{"compound": "CdGeCl3", "space_group": "I4_1/a", "method": "ML-DD-RSH-CAM with spin-orbit coupling", "estimated energy band gap [eV]": 4.23}
{"compound": "Cu3K9Sb4", "space_group": "R3m", "method": "ML-HSE06+D3", "estimated energy band gap [eV]": 1.66}